Machine-learned estimates follow: all values approximate what the named method would give, and none is a calculation or measurement. Some random noise has been added.

The ML-predicted r2SCAN minimum segregation energy (interface minus semiconductor interior, at the most favourable site) for a single C interstitial at the interface between IrGa and Si(111) (remark: an idealized interface) is about -1.1 eV.
Going by ML-predicted r2SCAN, the relaxed adhesion energy (work per area to split the interface, minimized over which surface keeps the impurity) for Au(111) on RuO2(110) (rutile structure) with an amount of S equivalent to 0.20 ML trapped beneath the film (remark: not checked against measurements) should be 0.67 J/m².
Property: best-site segregation energy; system: the Zr interstitial at an interface site in the Er5Si3/SiGe(001) stack (remark: an idealized interface); ML-predicted r2SCAN value: -2.7 eV.
The ML-predicted HSE06 result for the defect-pair binding energy (all species neutral, positive for attraction) of an extra Pd atom between lattice sites and the Ru interstitial side by side in wurtzite GaN is about 2.00 eV.
We report the ML-predicted r2SCAN segregation energy (negative when the best interface site is more stable than a site inside the semiconductor) for one Zn atom in place of a host Si atom at the interface of Si(110) with an overlayer of Ta (remark: an idealized interface) as -1.4 eV.
For Zr occupying one Ge site and a single Au atom replacing Ge in adjacent positions in the germanium lattice, ML-predicted HSE06 gives the neutral-state binding energy as about 0.91 eV.
The ML-predicted r2SCAN result for the work of separation after relaxation of W(110) on rock salt-type NbN(110) with Cr at a dose of 8.5e14 cm^-2 between them (remark: not checked against measurements) is about 5.0 J/m2.
Our ML-predicted HSE06 estimate of the neutral-state binding energy for a pair of adjacent defects in SiC (P63mc) comprising P on the Si sublattice and Cl occupying one C site is 1.5 eV.
The entry for B on the Ge sublattice at the interface between Ti5Si3 (Mn5Si3 type) and Ge(001) (remark: an idealized interface) records the ML-predicted r2SCAN energy of segregation (dopant at the optimal interface site minus dopant in the semiconductor) as about -0.84 eV.
